Within ML-r2SCAN, the (100) surface of LiTaAg6 (space group P4/mmm) is found to have a WF of 4.12 eV.